Q: What does an ML model of a dielectric-dependent hybrid + spin-orbit coupling give for the YAl$_{0.25}$In$_{0.75}$O$_3$/LaSc$_{0.75}$Y$_{0.25}$O$_3$ heterojunction grown on Ba$_{0.5}$Sr$_{0.5}$Hf$_{0.25}$Sn$_{0.75}$O$_3$(001) (remark: this method failed a lab check)?
A: The valence-band offset (YAl$_{0.25}$In$_{0.75}$O$_3$ minus LaSc$_{0.75}$Y$_{0.25}$O$_3$) is 0.1 eV.

Q: What does ML-r²SCAN give for the Al$_2$O$_3$/Zr$_3$Ca interface, with 2 interfacial O atoms per nm² (remark: a learned potential made the glass)?
A: The ideal work of separation with unrelaxed surfaces is 3.1 J m⁻².

Task: estimate the ML-r²SCAN result for amorphous Al$_{0.56}$Hf$_{0.29}$Si$_{0.15}$O$_{1.72}$ (remark: a learned potential made the glass).
Answer: ε$_s$ 10

Task: estimate the ML-r²SCAN result for a dilute Mn impurity in Zr [P6$_3$/mmc].
Answer: heat of solution ΔH$_{sol}$ from the pure element 0.4 eV

Task: estimate the ML-GW (G0W0 from r2SCAN) result for BaCl$_7$Mg$_2$Na [Imma].
Answer: predicted band gap 8.0 eV

Task: estimate the ML-r²SCAN result for the (001) surface of Zr2Ni2OsSi [Cmcm].
Answer: WF 3.8 eV

Task: estimate the ML-r2SCAN+rVV10 result for BaCr2Se4 [Pmmn].
Answer: ε(0) 13

Q: What does an ML model of a dielectric-dependent hybrid + spin-orbit coupling give for the La$_{0.5}$Bi$_{0.5}$ScO$_3$/LaGaO$_3$ heterojunction grown on NdScO$_3$(001) (remark: this method failed a lab check)?
A: The valence-band offset (La$_{0.5}$Bi$_{0.5}$ScO$_3$ minus LaGaO$_3$) is 0.8 eV.

Task: estimate the ML-r²SCAN result for Ba$_4$O$_{10}$Si$_3$(0 1 0) [Pbca] (from the bulk band edges).
Answer: valence band maximum below the vacuum level 4.2 eV

Task: estimate the ML-r2SCAN+rVV10 result for C$_4$F$_2$O$_4$Re [C2/c].
Answer: effective hole mass 13 m0

Q: What does ML-r²SCAN give for GeP$_4$SiZn$_2$ [I-4]?
A: The ε(0) is 12.

Q: What does an ML model of the study of adsorption in HSE06+D4 (starting from r2SCAN's structures) give for GeSn$_3$Y$_5$(11-20) [P6$_3$/mcm]?
A: The HSE06-D4 adsorption energy of CO is -1.9 eV.